Estimates, from a fitted model

For each compound: ML-estimated enthalpy of formation from the elements [eV/atom]; ML-estimated melting point [K]
Cu6As4Se9: -0.18, 790
Pr3GaO: -1.50, 1600
Ce2Cr3Bi2P: -0.64, 1500
Ti6H2S13 [No. 12]: -1.26, 1100
MnRu2Se6: -0.55, 1400
CuOS [Pnma]: -0.68, 950
Dy2SiO5: -3.71, 2200
ordered In0.25Al1.75O3: -3.24, 2100
BOF (boron fluoride oxide): -2.82, 450
O2Br: 0.04, 350
ordered K0.4Rb0.6S: -1.11, 840
LuGe3: -0.48, 1200
Al5Sb3: -0.11, 890
Sc3W2O5F11: -3.32, 1100
BOs3: -0.07, 2400
YbGe2: -0.61, 1300